Machine-learning estimates for real and hypothetical materials (not first-principles results).

orthorhombic tantalum(V) oxide (space group No. 62) by ML-HSE06 → ΔH_f -2.9 eV per atom
MoMn3AlAs4 (space group P3m1) by ML-r²SCAN+rVV10 → ΔH_f -0.3 eV per atom